Surrogate-model predictions

Pm-3m LuMg(111) on P6_3/mmc niobium gallium carbide (0001) was studied in estimated r2SCAN+rVV10, where its interface separation energy equals 3.17 J/m².

P-31m ditantalum nitride (0001) on P-3m1 zirconium diselenide (0001) was studied in estimated r2SCAN+rVV10 (remark: this method failed a lab check: work of separation), where its interface separation energy equals 1.98 J/m².

P4/mmm NbIr(101) on Fm-3m lanthanum bismuthide (100) was studied in estimated r2SCAN+rVV10, where its interface separation energy equals 2.18 J/m².

P4/mmm TiAl(001) on Fm-3m LuS(100) was studied in estimated r2SCAN+rVV10, where its interface separation energy equals 2.3 J/m².

Within estimated r2SCAN+rVV10, Pm-3m nickel monoaluminide (110) on P6_3/mmc lanthanum fluoride selenide (10-14) (remark: this method failed a lab check: work of separation) is found to have an interface separation energy of 1.09 J/m².

Within estimated r2SCAN+rVV10, I-4 trinickel phosphide (110) on Fm-3m lithium antimonide (100) (remark: this method failed a lab check: work of separation) is found to have an interface separation energy of 1.49 J/m².

I4_1md tantalum phosphide (103) on Fm-3m actinium dihydride (110) was studied in estimated r2SCAN+rVV10, where its interface separation energy equals 1.51 J/m².

Within estimated r2SCAN+rVV10, cobalt(0001) in contact with Ca-ended calcium zirconate (010) (remark: this method failed a lab check: a work of adhesion's change between two substrates) is found to have a work of interfacial separation per unit area of 1.16 J/m².

Within estimated r2SCAN+rVV10, Fd-3m YRh2(111) on I4_122 cadmium diarsenide (100) (remark: this method failed a lab check: work of separation) is found to have an interface separation energy of 3.09 J/m².

C2/m titanium monoxide (201) on Pm-3m LaMg(110) was studied in estimated r2SCAN+rVV10, where its interface separation energy equals 1.97 J/m².

Fm-3m zirconia(111) on R-3m SnSb2Te4(0001) was studied in estimated r2SCAN+rVV10, where its interface separation energy equals 0.34 J/m².

I4/mcm Nb5Si3(101) on R-3m B6O(01-12) was studied in estimated r2SCAN+rVV10 (remark: this method failed a lab check: work of separation), where its interface separation energy equals 4.17 J/m².

Within estimated r2SCAN+rVV10, Fm-3m potassium chloride (110) on P4/nmm bismuth oxyfluoride (001) is found to have an interface separation energy of 0.36 J/m².

Within estimated r2SCAN+rVV10, I4/mmm Pt2Si(100) on R-3c NaNO3(11-20) (remark: this method failed a lab check: work of separation) is found to have an interface separation energy of 0.5 J/m².

Within estimated r2SCAN+rVV10, Fm-3m Al(110) on Pm-3m LaMg(100) is found to have an interface separation energy of 2.45 J/m².

cerium(111) in contact with tungsten trioxide (001) was studied in estimated r2SCAN+rVV10 (remark: this method failed a lab check: a work of adhesion's change between two substrates), where its work of interfacial separation per unit area equals 3.08 J/m².

Within estimated r2SCAN+rVV10, Fd-3m NdPt2(111) on R-3m lithium cobalt oxide (0001) (remark: this method failed a lab check: work of separation) is found to have an interface separation energy of 2.42 J/m².

P2_1/m tantalum trisulfide (10-1) on Cmcm Nb2B3(010) was studied in estimated r2SCAN+rVV10, where its interface separation energy equals 2.49 J/m².

Within estimated r2SCAN+rVV10, P6_422 tantalum disilicide (10-11) on Cmcm Y3Ge4(001) is found to have an interface separation energy of 2.32 J/m².

I-43d Cu15Si4(100) on Pm-3m trinickel silicide (100) was studied in estimated r2SCAN+rVV10, where its interface separation energy equals 4.3 J/m².

Within estimated r2SCAN+rVV10, Fm-3m yttrium monoselenide (100) on Fm-3m neodymium monosulfide (100) is found to have an interface separation energy of 1.39 J/m².

Within estimated r2SCAN+rVV10, C2/m cobalt monogermanide (100) on Pnma strontium hydride (100) (remark: this method failed a lab check: work of separation) is found to have an interface separation energy of 1.43 J/m².

P-3m1 platinum diselenide (0001) on F-43m boron phosphide (111)A was studied in estimated r2SCAN+rVV10 (remark: this method failed a lab check: work of separation), where its interface separation energy equals 0.87 J/m².

P-3m1 MgI2(0001) on P21/m V2O5(001) was studied in estimated r2SCAN+rVV10, where its interface separation energy equals 0.2 J/m².